Machine-learning estimates, not calculations

Within ML-predicted HSE06 hybrid DFT, a Ta-on-Zn substitution paired with a Mg-on-Zn substitution in wurtzite ZnO is found to have a pair binding energy (positive = bound) for Mg_Zn[0] + Ta_Zn[+3] -> (Mg_Zn–Ta_Zn)[+3] of 0 eV. Within surrogate HSE06 hybrid DFT, an interstitial Be atom paired with a Si-on-Ga substitution in β-Ga2O3 is found to have a pair binding energy (positive = bound) for Si_Ga[+1] + Be_i[+2] -> (Si_Ga–Be_i)[+3] of -0.59 eV. Within ML-estimated HSE06 hybrid DFT, Mg on Mo's site next to Re on Mo's site in 2H-MoS2 in P63/mmc is found to have a pair binding energy (positive = bound) for neutral defects of 1.4 eV. A W-on-Al substitution paired with a Ti-on-Al substitution in theta-Al2O3 was studied in ML-HSE06 hybrid DFT, where its pair binding energy (positive = bound) for Ti_Al[-1] + W_Al[-1] -> (Ti_Al–W_Al)[-2] equals 0.16 eV.